# Estimates from a network trained on simulations for possibly hypothetical materials (not simulated directly)

At the ML-r2SCAN+rVV10 level, amorphous Ge17As4S58Se21 (remark: a learned potential made the glass) shows a tensile modulus of 12 GPa.
According to ML-r2SCAN+rVV10, amorphous Ge27Se65S8 (remark: a learned potential made the glass) has a tensile modulus of 13 GPa.
At the ML-r2SCAN+rVV10 level, amorphous 97Ta2O5–3Ga2O3 (mol%) (remark: a learned potential made the glass) shows a tensile modulus of 91 GPa.
At the ML-r2SCAN+rVV10 level, amorphous Sb36Ge28Se27Si9 (remark: a learned potential made the glass) shows a tensile modulus of 34 GPa.
According to ML-r2SCAN meta-GGA, amorphous Mo50Al18W32 (remark: a learned potential made the glass; the modulus is about 15% above a fully relaxed glass's) has a tensile modulus of 188 GPa.
According to ML-r2SCAN+rVV10, amorphous 70.1TeO2–28.4SnO2–1.5Al2O3 (mol%) (remark: a learned potential made the glass) has a tensile modulus of 56 GPa.
According to ML-r2SCAN meta-GGA, amorphous W61Zr39 (remark: a learned potential made the glass; the modulus is about 15% above a fully relaxed glass's) has a tensile modulus of 126 GPa.
At the ML-r2SCAN+rVV10 level, amorphous 59Ta2O5–41Sc2O3 (mol%) (remark: a learned potential made the glass) shows a tensile modulus of 109 GPa.
According to ML-r2SCAN+rVV10, amorphous Al0.56Si0.44O1.36N0.24 (remark: a learned potential made the glass) has a tensile modulus of 131 GPa.
According to ML-r2SCAN meta-GGA, amorphous Ta65B27Ge8 (remark: a learned potential made the glass; the modulus is about 15% above a fully relaxed glass's) has a tensile modulus of 219 GPa.
According to ML-r2SCAN+rVV10, amorphous 61ZnO–22SnO2–17GeO2 (mol%) (remark: a learned potential made the glass) has a tensile modulus of 98 GPa.
According to ML-r2SCAN+rVV10, amorphous 58.2HfO2–25.5Ga2O3–16.3Ta2O5 (mol%) (remark: a learned potential made the glass) has a tensile modulus of 119 GPa.